Estimated by a model fitted to DFT

ML-estimated r²SCAN+rVV10 predicts that orthorhombic BaGeO<sub>3</sub>(001) on rhombohedral Bi<sub>2</sub>Te<sub>3</sub>(0001) has a separation work of 0.3 J m-2. ML-estimated r²SCAN+rVV10 predicts that CsCl-type YbIn(100) on tetragonal Ga<sub>2</sub>AsP(100) [zincblende (110)] (remark: this method failed a lab check: work of separation) has a separation work of 1.8 J m-2. ML-estimated r²SCAN+rVV10 predicts that hcp Lu(0001) on rhombohedral HgIn(10-14) has a separation work of 2.4 J m-2. ML-estimated r²SCAN+rVV10 gives cubic CoSi<sub>2</sub>(110) on γ-Sr<sub>2</sub>GeSe<sub>4</sub>(010) (remark: this method failed a lab check: work of separation) a separation work of 1 J m-2. ML-estimated r²SCAN+rVV10 predicts that tetragonal NbP(101) on β′-NbRu(101) has a separation work of 4.1 J m-2. ML-estimated r²SCAN+rVV10 gives I4/m Nb5Se4(100) on Fm-3m Co2MnSi(110) a separation work of 1.2 J m-2. ML-estimated r²SCAN+rVV10 predicts that antiperovskite Ti<sub>3</sub>AlN(110) on cubic SrZrO<sub>3</sub>(110) (remark: this method failed a lab check: work of separation) has a separation work of 2.6 J m-2. ML-estimated r²SCAN+rVV10 gives I41/a BaWO4(001) on P63/mmc MoSe2(0001) a separation work of 0.3 J m-2. ML-estimated r²SCAN+rVV10 gives fcc Ni(110) on tetragonal MnO<sub>2</sub>(100) (remark: this method failed a lab check: work of separation) a separation work of 2 J m-2. ML-estimated r²SCAN+rVV10 predicts that the Pd(111)/CoSi(001) interface (remark: this method has passed no lab check, and failed one on pairs that react) has an ideal work of separation (W<sub>sep</sub>) of 3.8 J m-2. ML-estimated r²SCAN+rVV10 gives hexagonal Nd(0001) on hexagonal BN(0001) (remark: this method failed a lab check: work of separation) a separation work of 0.4 J m-2. ML-estimated r²SCAN+rVV10 gives rock-salt LiH(100) on tetragonal BiOCl(001) a separation work of 0.4 J m-2. ML-estimated r²SCAN+rVV10 predicts that Td-TaIrTe<sub>4</sub>(001) on cubic CoSi<sub>2</sub>(111) has a separation work of 0.6 J m-2. ML-estimated r²SCAN+rVV10 predicts that hexagonal BaAg<sub>5</sub>(10-10) on orthorhombic Ag<sub>3</sub>Sn(001) has a separation work of 1.6 J m-2. ML-estimated r²SCAN+rVV10 gives the Ru(0001)/TiB(101) interface (remark: this method has passed no lab check, and failed one on pairs that react) an ideal work of separation (W<sub>sep</sub>) of 4.6 J m-2. ML-estimated r²SCAN+rVV10 gives α-MoGe<sub>2</sub>(001) on monoclinic Ni<sub>3</sub>Sn<sub>4</sub>(100) a separation work of 2.8 J m-2.